Surrogate-model predictions

## PrB6 (111) covered by Fe3C (010)
ML-predicted r2SCAN+rVV10 results
work of separation: 3.15 J/m^2

## NiAl (110) covered by BaNbO3 (110)
ML-predicted r2SCAN+rVV10 results
work of separation: 1.47 J/m^2

## Pm-3m ScAl3(110) on Fm-3m Fe3Al(110)
ML-predicted r2SCAN+rVV10 results
work of separation: 3.38 J/m^2

## Cu3TaS4 (100) covered by HfSi (110)
ML-predicted r2SCAN+rVV10 results
remark: this method failed a lab check: work of separation
work of separation: 1.37 J/m^2